ZnInAlO₄ (R3m, rhombohedral), (112̄0) facet by ML-r2SCAN => E_surf 1.3 J/m²
RbPtPS₄ (I4/mcm, tetragonal) by ML-r²SCAN+rVV10 => CBM effective mass 0.7 m_e